# Values estimated by a neural network (not simulated directly)

Calculations on N16H19FSe in P21 with ML-r2SCAN+rVV10 shifted to the HSE06 gap yield an index of refraction n for 589 nm light of 1.68.
With ML-DFT (r2SCAN), we obtain for HoPd2Ge in #62 an optical absorption per unit volume of a small spherical particle in water between 400 and 700 nm of 15.7 μm²/μm³.
With ML-r2SCAN+rVV10 with HSE06 band edges, we obtain for the Cu (111)/LaSeF (10$\bar{1}$0) contact (remark: this method failed a lab check) a φ$_{Bp}$ of 1.78 eV.
With ML-DFT (r2SCAN), we obtain for HfGaIn in Pnma a color coordinate L* of 78.4.